Estimated by a model fitted to DFT

surrogate r2SCAN+rVV10 run on ThTe (110) on top of Bi₂In₄S₉ (001) (remark: this method failed a lab check: work of separation) finished: work per unit area to separate the interface into two free surfaces = 1.81 J m⁻²
surrogate r2SCAN+rVV10 run on Ag₂BaS₂ (101̄1) on top of KLaO₂ (101̄4) finished: work per unit area to separate the interface into two free surfaces = 0.51 J m⁻²
surrogate r2SCAN+rVV10 run on Im-3m Li(100) on Pnma CaTiO3(010) (remark: this method failed a lab check: work of separation) finished: work per unit area to separate the interface into two free surfaces = 1.84 J m⁻²
surrogate r2SCAN+rVV10 run on NdHg (110) on top of LuIr₂ (110) finished: work per unit area to separate the interface into two free surfaces = 3.12 J m⁻²
surrogate r2SCAN+rVV10 run on Cu₂GeTe₃ (010) on top of W₂C (111) finished: work per unit area to separate the interface into two free surfaces = 2.3 J m⁻²
surrogate r2SCAN+rVV10 run on Zn(0001) on NbN(001) (rock salt structure) (remark: this method has passed no lab check, and failed one on pairs that react) finished: reversible work per unit area to separate the interface into two free surfaces = 1.28 J m⁻²
surrogate r2SCAN+rVV10 run on PtGe₂ (101) on top of AgScO₂ (011̄2) (remark: this method failed a lab check: work of separation) finished: work per unit area to separate the interface into two free surfaces = 1.13 J m⁻²
surrogate r2SCAN+rVV10 run on I4/mmm ZrAl3(001) on Immm Ti3B4(001) finished: work per unit area to separate the interface into two free surfaces = 2.74 J m⁻²
surrogate r2SCAN+rVV10 run on Sn (110) on top of YN (100) (remark: this method failed a lab check: work of separation) finished: work per unit area to separate the interface into two free surfaces = 0.83 J m⁻²
surrogate r2SCAN+rVV10 run on In (001) on top of Ca₃BiN (110) (remark: this method failed a lab check: work of separation) finished: work per unit area to separate the interface into two free surfaces = 1.13 J m⁻²
surrogate r2SCAN+rVV10 run on Sc₃InN (110) on top of Pd₁₆S₇ (110) finished: work per unit area to separate the interface into two free surfaces = 3.89 J m⁻²
surrogate r2SCAN+rVV10 run on NbRuSb (110) on top of ThSe₂ (101) finished: work per unit area to separate the interface into two free surfaces = 1.33 J m⁻²
surrogate r2SCAN+rVV10 run on PrHg (110) on top of rock-salt NbN (100) finished: work per unit area to separate the interface into two free surfaces = 1.82 J m⁻²
surrogate r2SCAN+rVV10 run on Fd-3m ZrW2(110) on Cmc21 Ge2ON2(110) (remark: this method failed a lab check: work of separation) finished: work per unit area to separate the interface into two free surfaces = 3.51 J m⁻²
surrogate r2SCAN+rVV10 run on Cu (100) on top of CaI₂ (0001) (remark: this method failed a lab check: work of separation) finished: work per unit area to separate the interface into two free surfaces = 0.33 J m⁻²
surrogate r2SCAN+rVV10 run on Fm-3m Fe3Si(111) on F-43m GaAs(111)B (remark: this method failed a lab check: work of separation) finished: work per unit area to separate the interface into two free surfaces = 2.6 J m⁻²